Within ML-r2SCAN+U shifted to the HSE06 gap, V2O3F in Cmcm, no. 63 is found to have a direct absorption edge (α = 10 μm⁻¹) of 2.3 eV.
WCrMnAl in Imm2, no. 44 was studied in ML-r2SCAN meta-GGA, where its resistivity–mean free path product along the worst axis equals 46 ×10⁻¹⁶ Ω m².
BiGaSe3 in Pnma, no. 62 was studied in ML-r2SCAN + SOC, where its r²SCAN bandgap including SOC equals 1.2 eV.
Cr8Cu2Ca in C2/m, no. 12 was studied in ML-r2SCAN meta-GGA, where its minimum unscreened plasma frequency equals 0.9 eV.
Sc4Ir3Ag in R-3m, no. 166 was studied in ML-r2SCAN meta-GGA, where its minimum unscreened plasma frequency equals 4.0 eV.
Within ML-r2SCAN meta-GGA, VPdPt6 in P4/mmm, no. 123 is found to have a stiffness coefficient c66 of 119 GPa.
Zr4In3Sb12Se23 in Cmce was studied in ML-r2SCAN+rVV10, where its cohesive energy with SOC equals 3.6 eV/atom.
Within ML-r2SCANh, BaNbVS6 in I4/mcm, no. 140 is found to have a volumetric mass density of 3.5 g/cm^3.